A fitted model's guesses

compound, symmetry, case, theory, result
Mo2Te3 (10-10), R-3, -, ML-r²SCAN, hydrogen adsorption energy calculated with the r²SCAN functional 0.0 eV
NiPb2, I4/mcm, (110) surface, ML-RPBE, Ead of S using RPBE -0.8 eV
MnBeGa6Ag2Sb2Se4 (112), P-4m2, -, ML-RPBE, Ead of N using RPBE 0.9 eV
CeSi3B2 (10-11), P6/mmm, -, ML-r²SCAN, *H2O adsorption energy ΔE from r2SCAN -0.7 eV
RhNiAl2 (111), Cmme, -, ML-r²SCAN, oxygen adsorption energy calculated with the r²SCAN functional -0.9 eV
LaRh4Ga6, P-6m2, (10-10) surface, ML-RPBE, adsorption energy of OOH calculated with the RPBE functional 2.5 eV
Nb2Ga3 (010), Fdd2, -, an ML model of the study of adsorption in HSE06 (starting from r2SCAN's structures), NH3 adsorption energy (HSE06) -1.1 eV
Pm2Ti2O7 (111), P-42m, -, an ML model of the study of adsorption in HSE06 (starting from r2SCAN's structures), hybrid-DFT (HSE06) adsorption energy for *F 0.8 eV